ML-r2SCAN+rVV10 predicts that bilayer CrCu₂S₄ (remark: this method failed a lab check) has a work of adhesion of 0.321 J m-2. an ML model of a dielectric-dependent hybrid+SOC predicts that the LaGaO₃/LaGa₀.₇₅In₀.₂₅O₃ interface grown on SrSnO₃(001) (remark: this method failed a lab check) has a valence-band edge of LaGaO₃ above that of LaGa₀.₇₅In₀.₂₅O₃ of 0.04 eV. ML-r2SCAN+rVV10 gives Al₀.₇₂Si₀.₂Y₀.₀₈O₁.₆ glass (remark: a learned potential made the glass) a formation energy of -3.22 eV atom⁻¹. ML-r2SCAN gives the amorphous SiO₂/HfO₂ interface modified by an oxide layer of 75 at.% Ga and 25 at.% Ca on a cation basis (remark: a learned potential made the glass; this method failed a lab check; the HfO2 is largely crystalline) a shift in threshold voltage of -0.215 V. ML-HSE06 gives triclinic O₈P₂SiSr [P-1, no. 2] a predicted energy band gap of 7.61 eV. ML-r2SCAN gives orthorhombic F₅IIn₂ [Cmmm, no. 65] a bulk modulus B0 of 54 GPa. ML-r2SCAN predicts that tetragonal Bi₂GdO₄Pr [P4/mmm, no. 123] (remark: without LO-TO splitting) has a highest phonon wavenumber at q = 0 (without LO–TO splitting) of 522 cm^-1. ML-HSE06+SOC gives the In₀.₄₃₇₅Ga₀.₅₆₂₅As₀.₆₈₇₅Sb₀.₃₁₂₅/CdS₀.₁₈₇₅Se₀.₈₁₂₅ interface grown on ZnTe(001) (remark: this method failed a lab check) a valence-band edge of In₀.₄₃₇₅Ga₀.₅₆₂₅As₀.₆₈₇₅Sb₀.₃₁₂₅ above that of CdS₀.₁₈₇₅Se₀.₈₁₂₅ of 1.19 eV. ML-r2SCAN predicts that the (112) surface of tetragonal Be₄Se₃Y₂ [P-4m2, no. 115] has a surface formation energy of 0.69 J m-2. ML-r2SCAN+rVV10 predicts that a cubic Cu₃TaSe₄(110)/hexagonal LaZn₅(0001) stack (remark: this method failed a lab check) has an interfacial work of separation of 1.36 J m-2. ML-r2SCAN+U+rVV10 gives monoclinic Cl₅PuV [P2₁/m, no. 11] a bulk modulus B0 of 25.4 GPa. ML-r2SCAN+rVV10 gives the (001) surface of tetragonal NbO₁₀P₃ [P-4m2, no. 115] an ionization energy of 8.65 eV. ML-HSE06 predicts that the (010) surface of monoclinic H₃O₈VY₃ [P2₁/m, no. 11] (from the bulk band edges) has an ionization energy of 4.77 eV. ML-r2SCAN predicts that Ca2ZnN2 [I4/mmm] has a static k value of 14.1. ML-r2SCAN predicts that NiP in contact with AlSb(001) has an interface energy E_int of 0.88 J m-2. an ML model of a learned potential predicts that Se₄₅Si₂₆Te₂₉ glass has a density ρ of 3.75 g/cc.